Surrogate-model predictions

Task: estimate the ML-estimated HSE06 result for a pair made of interstitial iron and interstitial potassium in monoclinic HfO2 (remark: shallow levels aren't counted).
Answer: (3+/4+) thermodynamic transition level above the valence band edge 1.59 eV

Q: What does ML-HSE06 give for Pd on Si's site next to interstitial K in diamond cubic Si in Fd-3m (remark: shallow levels aren't counted)?
A: The (0/1+) thermodynamic transition level above the valence band edge is 0.54 eV.

Q: What does estimated HSE06 give for Cd on Ga's site next to Re on Ga's site in wurtzite GaN in P63mc (remark: shallow levels aren't counted)?
A: The (1-/0) thermodynamic transition level above the valence band edge is 2.98 eV.

Q: What does ML-predicted HSE06 give for interstitial Mn next to interstitial O in alpha-Al2O3 in R-3c (remark: shallow levels aren't counted)?
A: The (3-/2-) thermodynamic transition level above the valence band edge is 7.87 eV.

Task: estimate the ML-predicted HSE06 result for a vacancy of O next to interstitial C in monoclinic ZrO2 in P21/c (remark: shallow levels aren't counted).
Answer: (2-/1-) thermodynamic transition level above the valence band edge 4.86 eV

Q: What does ML-predicted HSE06 give for a pair made of interstitial lithium and interstitial nitrogen in alpha-quartz SiO2 (remark: shallow levels aren't counted)?
A: The (0/1+) thermodynamic transition level above the valence band edge is 2.41 eV.

Q: What does estimated HSE06 give for a pair made of indium replacing silicon and titanium replacing silicon in Hf1 O4 Si1 in I4_1/amd (remark: shallow levels aren't counted)?
A: The (1-/0) thermodynamic transition level above the valence band edge is 0.87 eV.

Q: What does ML-estimated HSE06 give for a pair made of gallium replacing silicon and tellurium replacing carbon in 4H-SiC (remark: shallow levels aren't counted)?
A: The (1-/1+) thermodynamic transition level above the valence band edge is 2.86 eV.

Task: estimate the estimated HSE06 result for Si on Ga's site next to interstitial Be in beta-Ga2O3 in C2/m (remark: shallow levels aren't counted).
Answer: (1+/3+) thermodynamic transition level above the valence band edge 3.75 eV